Estimated by a model fitted to DFT

1. ZnO, S_{i} migration, charge state -2: ML-predicted r2SCAN migration barrier 1 eV
2. HfO2 [Pca21], Re on Hf's site next to Y on Hf's site: surrogate HSE06 association energy (Re_{Hf}⁻⁴ + Y_{Hf}⁻¹ → (Re_{Hf}-Y_{Hf})⁻⁵, positive means attraction) -0.41 eV
3. α-Al2O3 [R-3c], Y on Al's site next to interstitial Na: ML-HSE06 association energy (Y_{Al}⁰ + Na_{i}⁺¹ → (Y_{Al}-Na_{i})⁺¹, positive means attraction) 0.14 eV
4. hexagonal BN, Cu_{i}-Ag_{B}: estimated HSE06 association energy (Ag_{B}⁻¹ + Cu_{i}⁺¹ → (Ag_{B}-Cu_{i})⁰, positive means attraction) 2.93 eV
5. c-In2O3, F_{i}-Ca_{In}: ML-predicted HSE06 association energy (neutral pair from neutral constituents, positive means attraction) 0.84 eV
6. monoclinic Ga2O3, Si_{Ga}-P_{Ga}: ML-estimated HSE06 association energy (P_{Ga}⁺² + Si_{Ga}⁺¹ → (P_{Ga}-Si_{Ga})⁺³, positive means attraction) -0.48 eV
7. 2H-WSe2 [#194], Ta_{W}-Sr_{W}: surrogate HSE06 association energy (Sr_{W}⁻¹ + Ta_{W}⁻¹ → (Sr_{W}-Ta_{W})⁻², positive means attraction) -0.18 eV
8. InGaZnO4 [P2/m], B on Ga's site next to F on O's site, an ordered alloy: estimated HSE06 association energy (B_{Ga}⁰ + F_{O}⁺¹ → (B_{Ga}-F_{O})⁺¹, positive means attraction) 0.52 eV
9. wurtzite AlN [P63mc], W on Al's site next to Zn on Al's site: estimated HSE06 association energy (p-type limit, E_F = E_v, positive means attraction) 0.51 eV
10. GaAs, N_{As}-Mn_{Ga}: surrogate HSE06 association energy (E_F = E_v + E_g/2, positive means attraction) 0.37 eV
11. SiC [F-43m], Zr migration by the interstitial mechanism, 3C, charge +1: surrogate r2SCAN migration barrier 1.93 eV
12. Si, Mn_{i}-Ge_{Si}: estimated HSE06 association energy (neutral pair from neutral constituents, positive means attraction) 0.02 eV
13. ZrSiO4 [I41/amd], Ga on Zr's site next to P on Si's site: surrogate HSE06 (remark: shallow levels aren't counted) (+1/0) defect level above the top of the valence band 0.38 eV
14. hexagonal GeO2, Cl_{i}-Al_{Ge}: estimated HSE06 association energy (Al_{Ge}⁰ + Cl_{i}⁺¹ → (Al_{Ge}-Cl_{i})⁺¹, positive means attraction) 0.87 eV
15. monoclinic ZrHfO4 [#7], Zn_{Zr}-Be_{Zr}, chemically ordered alloy: surrogate HSE06 association energy (Be_{Zr}⁻² + Zn_{Zr}⁻² → (Be_{Zr}-Zn_{Zr})⁻⁴, positive means attraction) -0.21 eV
16. cubic Sc2O3, H_{i}-Be_{i}: ML-HSE06 association energy (neutral pair from neutral constituents, positive means attraction) 2.98 eV